Au4Ag3Al (P-3m1, no. 164) was studied in ML-r²SCAN, where its estimated band gap equals 0.0 eV. Within ML-r2SCAN+rVV10 with HSE06 band edges, MoO2 (101) [P42/mnm]/NaO (10-10) [P-62m] (remark: this method failed a lab check) is found to have an electron barrier of 1.4 eV. HfZr3C4 (Pm-3m, no. 221) was studied in ML-r²SCAN, where its formation energy equals -1.0 eV per atom. Ac2InN3 (Pnma, no. 62) was studied in ML-r²SCAN, where its mean electron effective mass equals 0.3 electron masses. a film of Ir (111) on CrB-structured VB (111) was studied in ML-r2SCAN+rVV10 (remark: this method failed a lab check), where its work of separation equals 5.3 J/m². Within ML-r2SCAN+rVV10, a film of Ni (111) on ζ-Fe2N-structured V2C (110) (remark: this method failed a lab check) is found to have a work of separation of 4.4 J/m². Within ML-r²SCAN, the dilute limit of Ir doping in bcc Ta is found to have a heat of solution from its element of -1.9 eV. Li5Ti9Nb3O17 (Cmm2, no. 35) was studied in ML-r²SCAN, where its shear modulus equals 117 GPa. Within ML-r2SCAN with HSE06's shift, a-Sc0.63Hf0.37O0.914N0.514 (remark: a learned potential made the glass; this method failed a lab check) is found to have an estimated Tauc gap of 3.5 eV. amorphous As35Ga9S32Se24 was studied in ML-r2SCAN+D3 (remark: a learned potential made the glass), where its formation energy equals -0.2 eV/atom. Within ML-r2SCAN+D4, P4S10 (R3, no. 146) is found to have a bulk modulus of 9 GPa. One gallium and one silver atom with their lattice sites swapped in AgGa3 (Pm-3m, no. 221) (charge: 0) was studied in ML-r²SCAN, where its energy to exchange two nearby atoms equals 0.2 eV. Within ML-r²SCAN, TiZrS2 (C2/m, no. 12) is found to have a formation energy of -1.7 eV per atom. NaRhO2 (0001) [R-3m] on a BeO (10-10) [P63mc] substrate was studied in ML-r2SCAN+rVV10 (remark: this method failed a lab check), where its work of separation equals 0.5 J/m². Within ML-r²SCAN, Ru in Pd at 600 K is found to have a free energy of segregation to grain boundaries of -0.2 eV. Eu on the Li site in Li3NbS4 (I-43m, no. 217) (in the growth environment that most promotes this defect) was studied in ML-r2SCAN with HSE06 band edges (remark: further charges may be stable), where its formation energy with Fermi level in mid gap equals 0.2 eV. Diffusion of interstitial Mg in Mg2GeO4 (P4122, no. 91) (ion charge: 2, path: the easiest) was studied in ML-HSE06 on a learned potential's paths, where its migration barrier equals 0.3 eV. Within ML-HSE06, Cs2LaNpSe4 (P2/m, no. 10) is found to have an estimated band gap of 1.6 eV. LiAlGe (100) [F-43m] on a MgGeP2 (001) [I-42d] substrate was studied in ML-r2SCAN+rVV10 with HSE06 band edges, where its valence offset (film less substrate) equals 1.1 eV. Within ML-r2SCAN+rVV10, K4NaTlV2Se8 (I-42m, no. 121) (remark: without LO-TO splitting) is found to have a highest zone-center phonon frequency of 383 cm⁻¹. PbHg8Zn7O16 (C2/m, no. 12) was studied in ML-r²SCAN, where its bulk modulus equals 84 GPa. Within ML-r²SCAN, amorphous Lu69Zr31 oxide (remark: a learned potential made the glass) is found to have a static dielectric constant of 18. Within ML-r²SCAN, amorphous Sb26Ge15Te29Se30 (remark: a learned potential made the glass) is found to have a static dielectric constant of 29. Within ML-r²SCAN, Cr2Co5Ir (Amm2, no. 38) is found to have a resistivity at 300 K of 23 μΩ cm.